Estimates for ideal, clean interfaces

Within estimated r²SCAN+rVV10, a CoSi2(110)/YRh2(110) junction is found to have a work of separation of 4.2 J/m².
Within estimated r²SCAN+rVV10, a tetragonal ZrO2(100)/Te(10-10) junction is found to have a work of separation of 0.3 J/m².
Within estimated r²SCAN+rVV10, P63/mmc Re(0001) on Pnma TiSi(210) is found to have a work of separation of 4.3 J/m².
a PtF4(010)/tetragonal BaTiO3(100) junction was studied in estimated r²SCAN+rVV10, where its work of separation equals 1.5 J/m².
Within estimated r²SCAN+rVV10, R-3m SrNiF6(11-20) on P63/mmc SrCuAs(10-12) is found to have a work of separation of 2.7 J/m².
a Ta2AlC(0001)/AlNbO4(001) junction was studied in estimated r²SCAN+rVV10 (remark: this method failed a lab check: work of separation), where its work of separation equals 2.3 J/m².
Within estimated r²SCAN+rVV10, P-6m2 WN(10-12) on Im-3m Mo(110) is found to have a work of separation of 5.2 J/m².
Within estimated r²SCAN+rVV10, a Pt2Si3(0001)/AgCuS(001) junction (remark: this method failed a lab check: work of separation) is found to have a work of separation of 2.1 J/m².
Within estimated r²SCAN+rVV10, a NbB2(10-11)/AlSb(111)B junction (remark: this method failed a lab check: work of separation) is found to have a work of separation of 1.2 J/m².
a ZrRh3(110)/Rb2HgO2(001) junction was studied in estimated r²SCAN+rVV10 (remark: this method failed a lab check: work of separation), where its work of separation equals 0.4 J/m².
Within estimated r²SCAN+rVV10, a MoSi2(001)/V2O5(001) junction (remark: this method failed a lab check: work of separation) is found to have a work of separation of 1.9 J/m².
Within estimated r²SCAN+rVV10, a NdPt2(110)/AlB2-type YSi2(10-11) junction is found to have a work of separation of 3.1 J/m².
Fm-3m Ar(111) on F-43m ScAuSn(110) was studied in estimated r²SCAN+rVV10, where its work of separation equals 0.2 J/m².
Within estimated r²SCAN+rVV10, Pm-3m Ti3InN(111) on Fd-3m YRh2(111) is found to have a work of separation of 3.3 J/m².
a CaTi2O4(001)/Y2Si2O7(010) junction was studied in estimated r²SCAN+rVV10 (remark: this method failed a lab check: work of separation), where its work of separation equals 1.7 J/m².
Within estimated r²SCAN+rVV10, a MoSi2(001)/ZrB2(10-11) junction is found to have a work of separation of 3.4 J/m².